Compound	Theory	Result
orthorhombic ZnSiN2(100) on hexagonal Ba4Ta2O9(0001)	ML-r²SCAN+rVV10 with HSE06 band edges	valence band step from Ba4Ta2O9 to ZnSiN2 0.00 eV
tetragonal Na2HgO2(001) on cubic Li2Te(111)	ML-r²SCAN+rVV10 with HSE06 band edges	valence band step from Li2Te to Na2HgO2 -1.36 eV
rhombohedral AlF3(10-14) on cubic CuCl(110)	ML-r²SCAN+rVV10 with HSE06 band edges	valence band step from CuCl to AlF3 -6.40 eV
cubic Sc4C3(110) on trigonal La2O3(01-11)	ML-r²SCAN+rVV10 with HSE06 band edges	valence band step from La2O3 to Sc4C3 3.88 eV
rhombohedral CaCN2(11-20) on orthorhombic OsP2(010), lattice match 2	ML-r²SCAN+rVV10 with HSE06 band edges	valence band step from OsP2 to CaCN2 -1.09 eV
cubic MgSe2(100) on trigonal MgO2H2(0001)	ML-r²SCAN+rVV10 with HSE06 band edges	valence band step from MgO2H2 to MgSe2 -0.17 eV
tetragonal PbClF(001) on hexagonal InGaO3(0001)	ML-r²SCAN+rVV10 with HSE06 band edges	valence band step from InGaO3 to PbClF 0.22 eV
cubic GaSb(110) on cubic NaI(100)	ML-r²SCAN+rVV10 with HSE06 band edges	valence band step from NaI to GaSb 1.99 eV